Estimates, from a fitted model

Columns: ML-estimated forbidden gap [eV]; ML-estimated highest optical phonon frequency [cm⁻¹]
InRbTe2 = 1.88, 180
ordered BeP0.5As1.5Ge = 1.49, 590
Mo0.61W0.39S2 = 2.00, 460
InGeSbSe = 0.58, 240
Zn0.9Mn2.1O4 = 2.02, 680
Cs2ZnSn2.99Ge0.01Se8 = 2.06, 270
CaS0.99Se0.01 = 4.52, 240
KSrH3 = 4.71, 1000